Machine-learning estimates for known or invented materials (not first-principles results).

With ML-HSE06 with spin–orbit coupling, we obtain for a GaSb₀.₅As₀.₅/Al₀.₉₃₇₅In₀.₀₆₂₅As heterostructure grown on InP(110) (remark: this method failed a lab check) a CBO (second layer − the first layer) of 0.29 eV.

With ML-r2SCAN, we obtain for a (001) slab of yttrium phosphate (YPO₄) (Cmcm) a VBM depth below vacuum of 6.14 eV.

Calculations on Sc₂HfC₂ (R-3m) with ML-r2SCAN yield a predicted bandgap energy of 0.00 eV.

With ML-r2SCAN+rVV10, we obtain for Cs₂ReO₃Cl₃ (Pnma) a predicted bandgap energy of 2.64 eV.

With ML-r2SCAN, we obtain for SrAg₂F₈ (I422) a m_h* of 4.9 m₀.

With ML-r2SCAN+U, we obtain for Bi₃GaO₆ (P2₁/c) a m_h* of 1.87 m₀.

With ML-HSE06, we obtain for CuGaMoO5 (P4/nmm) an ε_∞ of 4.24.

With ML-r2SCAN+rVV10, we obtain for Ta2PdSe7 (C2/m) a plasma frequency ω_p of 1.02 eV.

Calculations on U3TiNbTlO13 (P21/m) with ML-r2SCAN+U yield a shear modulus of 45.0 GPa.

Calculations on a-Si-La-O-N (cation ratio Si:La = 80:20, N/(N+O) = 0.23) with ML-r2SCAN (remark: a learned potential made the glass) yield a predicted band gap including tail states of 3.49 eV.

Calculations on a-Ge-Y-Al-O-N (cation ratio Ge:Y:Al = 78:17:5, N/(N+O) = 0.23) with an ML model of a learned potential yield a volumetric mass density of 4.10 g/cm³.

With ML-r2SCAN+rVV10, we obtain for Mg(0001) on Y2SiO5(−111) (X2 oxyorthosilicate structure) (remark: this method failed a lab check) a work of separation (WoS) of 0.86 J/m^2.

With ML-r2SCAN, we obtain for a (102) slab of sodium hexafluoroniobate (NaNbF₆) (P4₂/mcm) a VBM depth below vacuum of 10.12 eV.

Calculations on a neutral vacant O site in Ca₂PdTiO₆ (P2₁/c) (O-rich growth conditions) with ML-r2SCAN yield an E_f of 2.36 eV.

With an ML model of the study of adsorption in HSE06 (starting from r2SCAN's structures), we obtain for the Ta₂Cu₅Si₄PdO₁₉ (110) surface (I4₁/a) an adsorption energy E_ads of CO calculated with the HSE06 hybrid functional of -1.10 eV.

With ML-r2SCAN+rVV10, we obtain for cesium calcium bromide (CsCaBr₃) (Pnma) a bulk elastic modulus of 21.1 GPa.

With ML-r2SCAN, we obtain for amorphous Si56Al35Sr9 oxynitride with 11% N (remark: a learned potential made the glass) a predicted band gap including tail states of 3.84 eV.

With ML-RPBE, we obtain for the Ru₃Ga₄ (20-1) surface (C2/m) a RPBE ΔE_ads(*O) of 0.29 eV.

Calculations on the Ir_Al + Al_Ir antisite pair in Mn₂IrAl (Pmn2₁) (charge: 0) with ML-r2SCAN yield a formation energy of a close antisite pair of 1.26 eV.

With ML-r2SCAN+rVV10, we obtain for the Pd(110)–1L ZrS₂ interface a rigid work of separation of 1.80 J/m^2.

With ML-r2SCAN, we obtain for HfSc (Pm-3m) a bulk elastic modulus of 74 GPa.

With ML-r2SCAN+U, we obtain for Cu₃O₂ (Cmmm) a predicted bandgap energy of 0.73 eV.

With ML-r2SCAN with HSE06 band edges, we obtain for RhTe in contact with SiGe(001) (remark: this method failed a lab check) an electron Schottky barrier of 0.76 eV.

With ML-r2SCAN, we obtain for Li₅ReO₆ (C2/m) (remark: without LO-TO splitting) a highest-frequency Γ mode without LO–TO splitting of 813 cm^-1.

Calculations on substitutional F on the O site in melilite-type Ba₂MgGe₂O₇ with ML-HSE06 (remark: further charges may be stable) yield a (+1/0) donor level above the valence band of 3.86 eV.

With ML-r2SCAN+rVV10, we obtain for the (130) surface of AgI (Cmcm) a surface energy σ of 0.22 J/m^2.

With ML-r2SCAN+rVV10, we obtain for Ga₃SnSbP₂ (Imm2) a predicted bandgap energy of 0.45 eV.

Calculations on the H interstitial in BaNbSbO₆ (P-31c) with ML-HSE06 (remark: further charges may be stable) yield an acceptor ionization energy (0/-1) of 3.94 eV.

With ML-r2SCAN with hybrid band edges, we obtain for Ho₂O₃/GaN (remark: a learned potential made the glass; this method failed a lab check; 4f levels left out) a ΔE_c (insulator relative to the semiconductor) of 1.23 eV.

With ML-r2SCAN+rVV10 with HSE06 band edges, we obtain for Pmmn Cu3Ge(001) on Pnma BaH2(100) (remark: this method failed a lab check) an electron Schottky barrier of 1.59 eV.

Calculations on P₂HN₃F₁₀ (Ama2) with ML-HSE06 yield a predicted bandgap energy of 8.11 eV.

Calculations on a BaSiN₂(010)/GeSb₂Te₄(0001) junction with ML-r2SCAN+rVV10 with HSE06 band edges yield a VBO (film − the substrate) of -0.01 eV.